Surrogate-model predictions

Task: estimate the ML-estimated r²SCAN+rVV10 result for a fcc Co(110)/AgInS2(110) stack (remark: this method failed a lab check: work of separation).
Answer: work of separation 2.01 J/m²

Q: What does ML-estimated r²SCAN+rVV10 give for Fm-3m Al(111) on Pnma Sr3SiO(100) (remark: this method failed a lab check: work of separation)?
A: The work of separation is 1.21 J/m².

Task: estimate the ML-estimated r²SCAN+rVV10 result for a Nb2GaC(0001)/TaB2(0001) stack.
Answer: work of separation 6.8 J/m²

Task: estimate the ML-estimated r²SCAN+rVV10 result for a Sn(110)/PdHg(110) stack.
Answer: work of separation 1.68 J/m²

Task: estimate the ML-estimated r²SCAN+rVV10 result for an AlSb(100)/GaTe(20-1) stack.
Answer: work of separation 0.27 J/m²

Task: estimate the ML-estimated r²SCAN+rVV10 result for a HfS2(0001)/Li2CeP2(10-11) stack.
Answer: work of separation 0.37 J/m²

Q: What does ML-estimated r²SCAN+rVV10 give for a ScS(100)/CuCl(100) stack (remark: this method failed a lab check: work of separation)?
A: The work of separation is 1.07 J/m².

Q: What does ML-estimated r²SCAN+rVV10 give for a Pd2Ge(11-21)/LiPd(0001) stack?
A: The work of separation is 2.64 J/m².